Calculated results with some random noise added

Q: What does approximate HSE06 give for Sr on Hf's site in monoclinic HfO2 (P21/c) (remark: the host may rearrange around Sr_Hf(+1); the host may rearrange around Sr_Hf(0))?
A: The (1+/0) thermodynamic transition level above the valence band edge is 0.55 eV.

Q: What does approximate HSE06 give for the chlorine-arsenic pair (Cl_i–As_Si) in silicon?
A: The (2+/0) thermodynamic transition level above the valence band edge is 0.84 eV.

Q: What does approximate HSE06 give for Al on Si's site next to O on C's site in 3C-SiC (F-43m)?
A: The pair binding energy (positive means attraction) for (Al_Si-O_C)¹⁺ formed from Al_Si¹⁻ + O_C²⁺ is 1.42 eV.